Values estimated by a neural network for possibly hypothetical materials (not first-principles results)

We ran ML-r2SCAN with HSE06's shift on amorphous Zr₂₉Ga₂₃Se₄₈ (remark: a learned potential made the glass; this method failed a lab check) and found that its predicted Tauc gap is 1.90 eV.
When amorphous Si₀.₇₅B₀.₂Al₀.₀₅O₀.₄₀₁N₀.₉₈₂ is calculated with ML-r2SCAN with HSE06's shift (remark: a learned potential made the glass; this method failed a lab check), the predicted Tauc gap is 4.70 eV.
When amorphous Nb₁₅Te₈₅ is calculated with ML-r2SCAN with HSE06's shift (remark: a learned potential made the glass; this method failed a lab check), the predicted Tauc gap is 0.70 eV.
We ran ML-r2SCAN with HSE06's shift on amorphous Ge₃₃Sb₂₅Se₄₂ (remark: a learned potential made the glass; this method failed a lab check) and found that its predicted Tauc gap is 0.62 eV.
When amorphous Co67Hf16Si11Zr6 oxide is calculated with ML-r2SCAN with HSE06's shift (remark: a learned potential made the glass; this method failed a lab check), the predicted Tauc gap is 4.06 eV.
When amorphous Hf53Zr43Ti4 oxide is calculated with ML-r2SCAN with HSE06's shift (remark: a learned potential made the glass; this method failed a lab check), the predicted Tauc gap is 4.79 eV.
We ran ML-r2SCAN with HSE06's shift on amorphous Si₀.₆₂Ca₀.₃₈O₀.₉₅N₀.₄₄₇ (remark: a learned potential made the glass; this method failed a lab check) and found that its predicted Tauc gap is 5.28 eV.
When amorphous 47.1ZrO₂·37.9SiO₂·14.9P₂O₅ is calculated with ML-r2SCAN with HSE06's shift (remark: a learned potential made the glass; this method failed a lab check), the predicted Tauc gap is 5.70 eV.
When amorphous 62HfO₂·34ZrO₂·4BaO is calculated with ML-r2SCAN with HSE06's shift (remark: a learned potential made the glass; this method failed a lab check), the predicted Tauc gap is 5.28 eV.
When amorphous Si₀.₉₂K₀.₀₈O₀.₂₆₉N₁.₀₇₄ is calculated with ML-r2SCAN with HSE06's shift (remark: a learned potential made the glass; this method failed a lab check), the predicted Tauc gap is 4.62 eV.
When amorphous W₁₉Si₄₉Te₃₂ is calculated with ML-r2SCAN with HSE06's shift (remark: a learned potential made the glass; this method failed a lab check), the predicted Tauc gap is 1.32 eV.
When amorphous 50Nb₂O₅·33La₂O₃·17Al₂O₃ is calculated with ML-r2SCAN with HSE06's shift (remark: a learned potential made the glass; this method failed a lab check), the predicted Tauc gap is 4.54 eV.
We ran ML-r2SCAN with HSE06's shift on amorphous Ge53Sb18Te29 (remark: a learned potential made the glass; this method failed a lab check) and found that its predicted Tauc gap is 0.30 eV.
We ran ML-r2SCAN with HSE06's shift on amorphous (ZrO₂)₀.₅₉(TiO₂)₀.₄₁ (remark: a learned potential made the glass; this method failed a lab check) and found that its predicted Tauc gap is 4.28 eV.
When amorphous Ge₃₁Te₃₅Se₃₄ is calculated with ML-r2SCAN with HSE06's shift (remark: a learned potential made the glass; this method failed a lab check), the predicted Tauc gap is 0.86 eV.
When amorphous Si78Mo11La6Sr5 oxide is calculated with ML-r2SCAN with HSE06's shift (remark: a learned potential made the glass; this method failed a lab check), the predicted Tauc gap is 4.66 eV.
We ran ML-r2SCAN with HSE06's shift on amorphous 71.8SnO₂·28.2Al₂O₃ (remark: a learned potential made the glass; this method failed a lab check) and found that its predicted Tauc gap is 2.97 eV.
When amorphous Ag₂₅Ge₂₂Te₃₇Se₁₆ is calculated with ML-r2SCAN with HSE06's shift (remark: a learned potential made the glass; this method failed a lab check), the predicted Tauc gap is 0.48 eV.
When amorphous Al47Zr32Hf21 oxide is calculated with ML-r2SCAN with HSE06's shift (remark: a learned potential made the glass; this method failed a lab check), the predicted Tauc gap is 5.43 eV.
When amorphous 83.1SiO₂·14.4ZrO₂·2.6B₂O₃ is calculated with ML-r2SCAN with HSE06's shift (remark: a learned potential made the glass; this method failed a lab check), the predicted Tauc gap is 6.15 eV.
We ran ML-r2SCAN with HSE06's shift on amorphous P85Al15 oxide (remark: a learned potential made the glass; this method failed a lab check) and found that its predicted Tauc gap is 7.52 eV.
When amorphous Si82Y18 oxynitride with 8% N is calculated with ML-r2SCAN with HSE06's shift (remark: a learned potential made the glass; this method failed a lab check), the predicted Tauc gap is 5.96 eV.
We ran ML-r2SCAN with HSE06's shift on amorphous Al₀.₈₇Ca₀.₁₃O₁.₀₄₄N₀.₂₆₁ (remark: a learned potential made the glass; this method failed a lab check) and found that its predicted Tauc gap is 4.75 eV.
When amorphous As25Ti22Sb30Se23 is calculated with ML-r2SCAN with HSE06's shift (remark: a learned potential made the glass; this method failed a lab check), the predicted Tauc gap is 1.09 eV.
When amorphous Ga₃₂Ba₂₈Ge₄₀ is calculated with ML-r2SCAN with HSE06's shift (remark: a learned potential made the glass; this method failed a lab check), the predicted Tauc gap is 1.35 eV.
When amorphous Ge9Te64Se27 is calculated with ML-r2SCAN with HSE06's shift (remark: a learned potential made the glass; this method failed a lab check), the predicted Tauc gap is 0.69 eV.
We ran ML-r2SCAN with HSE06's shift on amorphous Si₀.₆₉Al₀.₂₄B₀.₀₇O₀.₉₄₂N₀.₆₀₂ (remark: a learned potential made the glass; this method failed a lab check) and found that its predicted Tauc gap is 5.38 eV.
We ran ML-r2SCAN with HSE06's shift on non-crystalline 41ZrO2·31HfO2·28SiO2 (remark: a learned potential made the glass; this method failed a lab check) and found that its predicted Tauc gap is 5.42 eV.
When amorphous 72.6ZrO₂·22.3Ta₂O₅·5.1Nb₂O₅ is calculated with ML-r2SCAN with HSE06's shift (remark: a learned potential made the glass; this method failed a lab check), the predicted Tauc gap is 4.63 eV.
When amorphous 63.2SiO₂·29La₂O₃·7.7CaO is calculated with ML-r2SCAN with HSE06's shift (remark: a learned potential made the glass; this method failed a lab check), the predicted Tauc gap is 6.25 eV.
We ran ML-r2SCAN with HSE06's shift on amorphous Al61Hf39 oxide (remark: a learned potential made the glass; this method failed a lab check) and found that its predicted Tauc gap is 5.82 eV.
When amorphous La56Al22Ti15Nb7 oxide is calculated with ML-r2SCAN with HSE06's shift (remark: a learned potential made the glass; this method failed a lab check), the predicted Tauc gap is 4.73 eV.